Compound & Symmetry & Method & Total infrared absorption intensity [km/mol] \\
\hline
Ga2Si2O7 & C2 & ML-DFT (r2SCAN) & 7888 \\
triclinic PbHgF$_6$ & P$\bar{1}$ & ML-r2SCAN+U and HSE06 & 1850 \\
tetragonal LaAgOS (lanthanum silver oxysulfide) & P4/nmm & ML-DFT (r2SCAN) & 3002 \\
BeSiSb2 & I-42d & ML-DFT (r2SCAN) & 216 \\
orthorhombic BiCoO$_3$ (bismuth cobaltite) & Pnma & ML-r2SCAN+U & 6026 \\
monoclinic Ti$_2$I$_3$Cl$_3$ & Pm & ML-r2SCAN+U+rVV10 and HSE06 & 1751 \\
TaCoSr$_{2}$O$_{6}$ & C2/m & ML-r2SCAN+U and HSE06 & 12309 \\
monoclinic Ba$_2$YInS$_5$ & C2 & ML-r2SCAN+rVV10 and r2SCAN & 3561 \\
monoclinic GaV$_2$O$_4$ & C2/c & ML-r2SCAN+U+rVV10 and HSE06 & 5779 \\
monoclinic KDy(SiO$_3$)$_2$ & C2/c & ML-DFT (r2SCAN) & 7435 \\
NaSr3Be3(GaO3)3F4 & R3m & ML-DFT (r2SCAN) & 12459 \\
monoclinic Sr$_5$CaSe$_6$ & C2/m & ML-r2SCAN+rVV10 and r2SCAN & 2399 \\
triclinic Cs$_2$TiSe$_2$S & P$\bar{1}$ & ML-r2SCAN+rVV10 and r2SCAN & 1463 \\
monoclinic ZnAu$_2$SiS$_4$ & P2$_1$/c & ML-DFT (r2SCAN) & 2138 \\
orthorhombic Sr$_2$SbAsF$_{14}$ & Pcca & ML-DFT (r2SCAN) & 3517 \\
monoclinic La$_2$SiO$_5$ (lanthanum oxyorthosilicate) & C2/c & ML-DFT (r2SCAN) & 6817 \\
trigonal Ca$_2$ZnF$_6$ & P$\bar{3}$1m & ML-DFT (r2SCAN) & 2343 \\
Sm3Bi2P2S3O5 & P1 & ML-r2SCAN+rVV10 and r2SCAN & 11143 \\
hexagonal Y$_3$MnGaS$_7$ & P6$_3$ & ML-r2SCAN and HSE06 & 6012 \\
cubic EuZr$_2$MnCl$_6$F$_6$ & I$\bar{4}$3m & ML-DFT (r2SCAN) & 5492 \\
WScO3 & Fdd2 & ML-r2SCAN+U and HSE06 & 4897 \\
Sr2Pd(PO4)2 & C2/c & ML-DFT (r2SCAN) & 8140 \\
tetragonal Sr$_3$In$_2$O$_5$F$_2$ & I4/mmm & ML-DFT (r2SCAN) & 6291 \\
tetragonal MgSiAs$_2$ (magnesium silicon arsenide) & I$\bar{4}$2d & ML-DFT (r2SCAN) & 1290 \\
monoclinic AgGaOSe & P2$_1$/c & ML-DFT (r2SCAN) & 1816 \\
LaYS4 & P21 & ML-r2SCAN+rVV10 and r2SCAN & 2223 \\
monoclinic PbZn$_2$(HPO$_3$)$_3$ & Cm & ML-r2SCAN+U and HSE06 & 11200 \\
orthorhombic HgMg$_3$O$_4$ & Cmmm & ML-r2SCAN and HSE06 & 5468 \\
tetragonal FrNa$_2$TaSe$_4$ & I$\bar{4}$2m & ML-r2SCAN+rVV10 and r2SCAN & 981 \\
triclinic P$_3$O$_7$ & P1 & ML-r2SCAN+U+rVV10 and HSE06 & 9378 \\
orthorhombic V$_5$NiS$_7$O$_6$ & Pna2$_1$ & ML-r2SCAN+U+rVV10 and HSE06 & 13755 \\
triclinic PdIn$_{15}$Se$_{16}$S$_8$ & P1 & ML-r2SCAN+rVV10 and r2SCAN & 4103 \\